Rough figures, taken from calculations and perturbed at random.

Approximate HSE06 hybrid DFT | vacancy-assisted diffusion of substitutional F on O sites in rutile germanium oxide (+1 charge state) | top of the highest hop in which the guest moves | about 3.20 eV
According to approximate HSE06 hybrid DFT, the top of the highest hop in which the guest moves for vacancy-assisted diffusion of substitutional N on O sites in wurtzite beryllia (-1 charge state) (remark: At the highest saddle the closed shell isn't the lowest electronic state) equals about 5.01 eV.
For the top of the highest hop in which the guest moves of Zr migration by the vacancy mechanism in GaSb (F-43m, zinc-blende, on Ga's site, paired with a vacancy of Ga, charge -2), approximate HSE06 hybrid DFT yields 1.0 eV.
Based on approximate HSE06 hybrid DFT, the top of the highest hop in which the guest moves for vacancy-assisted diffusion of substitutional Cl on O sites in rhombohedral lanthanum aluminum oxide (+1 charge state) (remark: The final single points moved r2SCAN's barrier by +0.20 eV, so it depends on the k-points, or on which electronic state a run finds) is estimated at about 3.39 eV.
What does approximate r2SCAN meta-GGA give for the top of the highest hop in which the guest moves of vacancy-assisted diffusion of substitutional In on Sc sites in bixbyite scandium(III) oxide (-3 charge state)? 2.1 eV.
For the top of the highest hop in which the guest moves for vacancy-assisted diffusion of substitutional Mo on Co sites in fluorite-type cobalt disilicide, the approximate r2SCAN meta-GGA value is about 2.36 eV.
Here the top of the highest hop in which the guest moves for vacancy-assisted diffusion of substitutional N on O sites in monoclinic hafnium dioxide (+1 charge state) is given by approximate r2SCAN meta-GGA as 2.5 eV.
[approximate r2SCAN meta-GGA] The top of the highest hop in which the guest moves for N migration by the vacancy mechanism in ZrO2 (P21/c, monoclinic, on O's site, paired with a vacancy of O, charge -1) is 2.68 eV.
Approximate r2SCAN meta-GGA puts the top of the highest hop in which the guest moves for vacancy-assisted diffusion of substitutional Ni on Ta sites in rock-salt tantalum monocarbide at about 0.52 eV.
Turning to vacancy-assisted diffusion of substitutional Ru on Ta sites in rock-salt tantalum monocarbide (remark: The lowest form has the vacancy as far from the guest as the definition allows, so they may repel, and be kept together only by the definition), the approximate r2SCAN meta-GGA top of the highest hop in which the guest moves amounts to about 3.20 eV.
Density functional theory with approximate HSE06 hybrid DFT puts the top of the highest hop in which the guest moves for vacancy-assisted diffusion of substitutional As on P sites in gallium(III) phosphide (GaP) (+1 charge state) at about 2.9 eV.
